Machine-learning estimates, not calculations

Within estimated r2SCAN+rVV10, a film of A15 Nb3Te(111) on cubic yttrium dihydride (111) is found to have a work of separation (WoS) of 2.06 J/m^2.
Within estimated r2SCAN+rVV10, a film of rhombohedral B13C2(01-12) on hexagonal potassium arsenide (10-10) (remark: this method failed a lab check: work of separation) is found to have a work of separation (WoS) of 0.93 J/m^2.
a film of tetragonal Hf3Ge(110) on hexagonal magnesium(10-10) was studied in estimated r2SCAN+rVV10, where its work of separation (WoS) equals 2.44 J/m^2.
Within estimated r2SCAN+rVV10, a film of fcc copper(111) on orthorhombic magnesium germanium nitride (120) (remark: this method failed a lab check: work of separation) is found to have a work of separation (WoS) of 2.03 J/m^2.
Within estimated r2SCAN+rVV10, a film of orthorhombic zirconium digermanide (010) on orthorhombic perovskite sodium magnesium fluoride (101) (remark: this method failed a lab check: work of separation) is found to have a work of separation (WoS) of 1.08 J/m^2.
a film of cubic lead titanate (110) on cubic cadmium fluoride (110) was studied in estimated r2SCAN+rVV10, where its work of separation (WoS) equals 1.44 J/m^2.
Within estimated r2SCAN+rVV10, Fm-3m Ag(111) on P63/mmc CuS(0001) is found to have a work of separation (WoS) of 1.32 J/m^2.
a film of monoclinic tantalum oxynitride (111) on emplectite BiCuS2(001) was studied in estimated r2SCAN+rVV10, where its work of separation (WoS) equals 0.81 J/m^2.
Within estimated r2SCAN+rVV10, Pc Ag2ZnSiS4(010) on Pmn21 Cu2MgSiS4(010) is found to have a work of separation (WoS) of 0.77 J/m^2.
Within estimated r2SCAN+rVV10, a film of rhombohedral HgIn(11-20) on orthorhombic Li2PdO2(001) (remark: this method failed a lab check: work of separation) is found to have a work of separation (WoS) of 0.53 J/m^2.
a film of orthorhombic Hf3AlN(021) on trigonal SrMg2N2(0001) was studied in estimated r2SCAN+rVV10 (remark: this method failed a lab check: work of separation), where its work of separation (WoS) equals 2.08 J/m^2.
Within estimated r2SCAN+rVV10, R-3m MoB2(10-14) on P4/nmm Ta2Se(001) is found to have a work of separation (WoS) of 0.78 J/m^2.